compound & space group & case & functional & result \\
\hline
BiInTe & Pnma & (001) surface & an ML model of the study of adsorption in HSE06 (starting from r²SCAN+rVV10's structures) & adsorption energy of CO by HSE06 -0.05 eV \\
Al4In6Se5 & Pnma & (101) surface & ML-BEEF-vdW, on RPBE's structures & adsorption energy of CO by BEEF-vdW -0.46 eV \\
tetragonal Mo$_2$FeNi & P4/mmm & (201)-oriented surface & an ML model of the study of adsorption in HSE06+D4 (starting from r²SCAN's structures) & adsorption energy of NH3 by HSE06+D4 -1.23 eV \\
orthorhombic Ti$_4$Ga$_2$Ni$_2$C$_3$N & Cmcm & (151)-oriented surface & ML-RPBE & adsorption energy of C by RPBE 2.16 eV \\
cubic LaGa$_3$O$_4$ & Pm$\bar{3}$n & (110)-oriented surface & ML-RPBE & adsorption energy of N by RPBE 1.13 eV \\
hexagonal Zr$_4$ZnSb & P$\bar{6}$m2 & (11$\bar{2}$0)-oriented surface & ML-RPBE & adsorption energy of O by RPBE -3.16 eV \\
orthorhombic Li$_2$S & Pmmm & (010)-oriented surface & ML-RPBE & adsorption energy of H by RPBE 1.82 eV \\
orthorhombic BeAl$_2$B$_2$ & Cmmm & (110)-oriented surface & ML-RPBE & adsorption energy of CO by RPBE -0.84 eV \\
orthorhombic Mg$_3$ScAl$_{26}$Cu$_3$Ir$_6$ & Immm & (011)-oriented surface & ML-RPBE & adsorption energy of H by RPBE -0.39 eV \\
monoclinic MgTiAlGaO$_6$ & C2/m & (010)-oriented surface & ML-RPBE & adsorption energy of H by RPBE 0.23 eV \\
K5NaBr6 & C2/m & (11-3) surface & an ML model of the study of adsorption in HSE06 (starting from r²SCAN+rVV10's structures) & adsorption energy of H by HSE06 2.01 eV \\
rhombohedral Zr$_3$TaFe$_8$ & R3m & (11$\bar{2}$0)-oriented surface & ML-r2SCAN meta-GGA & adsorption energy of F by r2SCAN -2.49 eV \\
cubic Ag$_2$O & Fm$\bar{3}$m & (110)-oriented surface & ML-RPBE & adsorption energy of CO by RPBE -0.74 eV \\
trigonal Ni$_2$Al$_3$ & P$\bar{3}$m1 & (01$\bar{1}$1)-oriented surface & an ML model of the study of adsorption in HSE06 (starting from r²SCAN's structures) & adsorption energy of H by HSE06 -0.36 eV \\
rhombohedral Ba$_3$HfP$_2$Se$_2$ & R$\bar{3}$m & (10$\bar{1}$16)-oriented surface & an ML model of the study of adsorption in HSE06+D4 (starting from r²SCAN+rVV10's structures) & adsorption energy of CO by HSE06+D4 -0.83 eV \\
rhombohedral Hf$_8$BC$_3$N$_4$ & R$\bar{3}$m & (01$\bar{1}$2)-oriented surface & an ML model of the study of adsorption in HSE06 (starting from r²SCAN's structures) & adsorption energy of N by HSE06 -0.84 eV \\
tetragonal In$_5$SiTe$_4$ & I4/m & (101)-oriented surface & ML-RPBE & adsorption energy of H by RPBE 0.02 eV \\
tetragonal LaTiB & P4/nmm & (001)-oriented surface & an ML model of the study of adsorption in HSE06 (starting from r²SCAN's structures) & adsorption energy of F by HSE06 -2.73 eV \\
orthorhombic Mg$_{12}$Au$_2$HgSn$_5$ & Fmm2 & (101)-oriented surface & ML-RPBE & adsorption energy of OH by RPBE -1.51 eV \\
Fe2RhAu & I4/mmm & (103) surface & ML-RPBE & adsorption energy of H by RPBE -0.35 eV \\
monoclinic Ti$_3$AlCrMo$_{14}$ & C2/m & (001)-oriented surface & ML-RPBE & adsorption energy of H by RPBE -0.67 eV \\
Cu2CoSiS4 & Pmn21 & (120) surface & an ML model of the study of adsorption in HSE06+D4 (starting from r²SCAN's structures) & adsorption energy of H by HSE06+D4 0.62 eV \\
CrSi3 & Fmmm & (113) surface & ML-RPBE & adsorption energy of H by RPBE -0.17 eV \\
orthorhombic ScNiSi$_2$ & Cmcm & (131)-oriented surface & an ML model of the study of adsorption in HSE06 (starting from r²SCAN's structures) & adsorption energy of N by HSE06 -1.00 eV \\
CaSc7In8Te16 & C2/m & (110) surface & an ML model of the study of adsorption in HSE06+D4 (starting from r²SCAN's structures) & adsorption energy of H by HSE06+D4 -0.22 eV \\
Li2ScHfN3 & P21/c & (100) surface & an ML model of the study of adsorption in HSE06+D4 (starting from r²SCAN's structures) & adsorption energy of O by HSE06+D4 1.15 eV \\
Ir29Be3Si4 & Cm & (001) surface & ML-r2SCAN meta-GGA & adsorption energy of CO by r2SCAN -2.00 eV \\
tetragonal ThMn$_2$Si$_2$ & I4/mmm & (112)-oriented surface & ML-r2SCAN meta-GGA & adsorption energy of H by r2SCAN -0.64 eV \\
trigonal V$_2$Mo$_5$N$_8$ & P31m & (10$\bar{1}$0)-oriented surface & ML-RPBE & adsorption energy of O by RPBE -1.14 eV \\
trigonal YSnTaO$_6$ & P312 & (0001)-oriented surface & an ML model of the study of adsorption in HSE06 (starting from r²SCAN's structures) & adsorption energy of CO by HSE06 -0.33 eV \\
hexagonal AlMg$_9$In$_4$ & P6$_3$/mmc & (10$\bar{1}$2)-oriented surface & an ML model of the study of adsorption in HSE06+D4 (starting from r²SCAN's structures) & adsorption energy of S by HSE06+D4 -2.05 eV \\
cubic SrLaAgZn & F$\bar{4}$3m & (100)-oriented surface & ML-RPBE & adsorption energy of Cl by RPBE -2.60 eV \\